{"formula": "ZrAu4", "sg": "#87", "xc": "ML-DFT-r2SCAN", "C_abs/V of a small sphere in water (700–1350 nm) [μm²/μm³]": 3.94}